Estimates for ideal, clean interfaces

{"formula": "film of η′-Cu6Sn5 (100) on hexagonal Ru (0001)", "xc": "ML-predicted r2SCAN+rVV10", "work of separation [J/m²]": 3.14}
{"formula": "film of cubic ZnSe2 (100) on rhombohedral AgScO2 (01-12)", "xc": "ML-predicted r2SCAN+rVV10", "work of separation [J/m²]": 0.61}
{"formula": "film of cubic HfN (100) on rhombohedral AgInO2 (11-20)", "xc": "ML-predicted r2SCAN+rVV10", "remark": "this method failed a lab check: work of separation", "work of separation [J/m²]": 2.67}
{"formula": "film of hexagonal TiSe (10-10) on cubic HfW2 (100)", "xc": "ML-predicted r2SCAN+rVV10", "work of separation [J/m²]": 2.82}
{"formula": "film of bcc Mo (110) on half-Heusler ZrCoBi (110)", "xc": "ML-predicted r2SCAN+rVV10", "remark": "this method failed a lab check: work of separation", "work of separation [J/m²]": 3.93}
{"formula": "film of cubic InP (111)A on cubic GaAs (111)A", "xc": "ML-predicted r2SCAN+rVV10", "work of separation [J/m²]": 1.83}
{"formula": "film of delafossite PtCoO2 (01-12) on 2H-AgAlO2 (10-10)", "xc": "ML-predicted r2SCAN+rVV10", "remark": "this method failed a lab check: work of separation", "work of separation [J/m²]": 1.67}
{"formula": "film of hexagonal YCu5 (0001) on rhombohedral BiI3 (0001)", "xc": "ML-predicted r2SCAN+rVV10", "remark": "this method failed a lab check: work of separation", "work of separation [J/m²]": 0.88}
{"formula": "film of CsCl-type LiTl (100) on α-Al (111)", "xc": "ML-predicted r2SCAN+rVV10", "work of separation [J/m²]": 1.27}
{"formula": "film of CsCl-type LiTl (100) on cubic CuCl (100)", "xc": "ML-predicted r2SCAN+rVV10", "remark": "this method failed a lab check: work of separation", "work of separation [J/m²]": 1.42}
{"formula": "film of L21 Co2FeAl (111) on tetragonal ZrSiS (001)", "xc": "ML-predicted r2SCAN+rVV10", "work of separation [J/m²]": 1.86}
{"formula": "film of orthorhombic Ti3B4 (001) on orthorhombic PtGe (001)", "xc": "ML-predicted r2SCAN+rVV10", "work of separation [J/m²]": 3.53}
{"formula": "film of L10 MnPt (101) on monoclinic Nb2Se3 (10-1)", "xc": "ML-predicted r2SCAN+rVV10", "work of separation [J/m²]": 1.19}
{"formula": "Cmcm Pd3S(110) on Pm-3m YbHg(100)", "xc": "ML-predicted r2SCAN+rVV10", "work of separation [J/m²]": 3.42}
{"formula": "film of tetragonal SrGa4 (103) on cubic AgCl (100)", "xc": "ML-predicted r2SCAN+rVV10", "remark": "this method failed a lab check: work of separation", "work of separation [J/m²]": 1.03}
{"formula": "film of hexagonal NiAs (10-11) on tetragonal Nb4N5 (100)", "xc": "ML-predicted r2SCAN+rVV10", "work of separation [J/m²]": 2.12}
{"formula": "film of hexagonal NbSi2 (10-10) on hexagonal Ru (10-10)", "xc": "ML-predicted r2SCAN+rVV10", "work of separation [J/m²]": 4.78}
{"formula": "P4/mmm MnGa(001) on R-3m RbHoS2(0001)", "xc": "ML-predicted r2SCAN+rVV10", "remark": "this method failed a lab check: work of separation", "work of separation [J/m²]": 0.25}
{"formula": "film of cubic HfO2 (110) on cubic SnTe (110)", "xc": "ML-predicted r2SCAN+rVV10", "work of separation [J/m²]": 0.69}
{"formula": "film of Pu2C3-type Y2C3 (100) on cubic YP (100)", "xc": "ML-predicted r2SCAN+rVV10", "work of separation [J/m²]": 1.38}
{"formula": "film of trigonal Co2AlSi2 (11-20) on half-Heusler YPtSb (100)", "xc": "ML-predicted r2SCAN+rVV10", "remark": "this method failed a lab check: work of separation", "work of separation [J/m²]": 2.04}
{"formula": "Pm-3m NdHg(111) on Pm-3m HoHg(111)", "xc": "ML-predicted r2SCAN+rVV10", "work of separation [J/m²]": 2.58}
{"formula": "P63/mmc Re(0001) on P-62m Pd2Si(10-10)", "xc": "ML-predicted r2SCAN+rVV10", "work of separation [J/m²]": 3.86}
{"formula": "Cmcm HfSi2(010) on Cmmm Nb5B6(010)", "xc": "ML-predicted r2SCAN+rVV10", "work of separation [J/m²]": 4.45}